melt-quenched amorphous Ga0.19Ge0.34Sb0.17S0.3; ML-r²SCAN+D3 (remark: a learned potential made the glass); predicted bandgap energy with band tails omitted 1.38 eV
melt-quenched amorphous silicon magnesium yttrium oxynitride (Mg/(Si+Mg+Y) = 0.1, Y/(Si+Mg+Y) = 0.05, N/(N+O) = 0.39); ML-DFT (r2SCAN) (remark: a learned potential made the glass); predicted band gap including tail states 3.49 eV
melt-quenched amorphous silicon titanium yttrium oxynitride (Ti/(Si+Ti+Y) = 0.16, Y/(Si+Ti+Y) = 0.1, N/(N+O) = 0.11); ML-hybrid DFT (HSE06) (remark: a learned potential made the glass); predicted band gap including tail states 3.76 eV
amorphous Si79Mg21 oxynitride with 11% N; ML-hybrid DFT (HSE06) (remark: a learned potential made the glass); predicted band gap including tail states 4.87 eV
melt-quenched amorphous Hg0.47As0.53; ML-r²SCAN+D3 (remark: a learned potential made the glass); predicted bandgap energy with band tails omitted 1.52 eV
melt-quenched amorphous Te-Si (25 at.% Si, balance Te); ML-hybrid DFT (HSE06) (remark: a learned potential made the glass); predicted bandgap energy with band tails omitted 1.66 eV
melt-quenched amorphous Ti0.51Si0.49O2; ML-hybrid DFT (HSE06) (remark: a learned potential made the glass); predicted band gap including tail states 4.40 eV
amorphous As83Al17 oxynitride with 33% N; ML-DFT (r2SCAN) (remark: a learned potential made the glass); predicted band gap including tail states 2.55 eV
melt-quenched amorphous Si0.95Sc0.05O1.98; ML-DFT (r2SCAN) (remark: a learned potential made the glass); predicted band gap including tail states 5.10 eV
melt-quenched amorphous silicon aluminum lanthanum oxynitride (Al/(Si+Al+La) = 0.33, La/(Si+Al+La) = 0.05, N/(N+O) = 0.4); ML-DFT (r2SCAN) (remark: a learned potential made the glass); predicted band gap including tail states 3.28 eV
melt-quenched amorphous Al0.87La0.13O1.5; ML-hybrid DFT (HSE06) (remark: a learned potential made the glass); predicted band gap including tail states 5.29 eV
melt-quenched amorphous Si0.38Sr0.32Ti0.16Sc0.14O1.61; ML-hybrid DFT (HSE06) (remark: a learned potential made the glass); predicted band gap including tail states 4.82 eV